Formula, Space group, Functional, Remark, Result
melt-quenched amorphous aluminum zirconium oxide (Al0.92Zr0.08O1.54), -, ML-r2SCAN with HSE06's shift, a learned potential made the glass; this method failed a lab check, estimated Tauc optical gap 5.69 eV
Pb(HF)2(AsF6)2, #2, ML-r2SCAN+rVV10, -, hole effective mass 8.1 m_0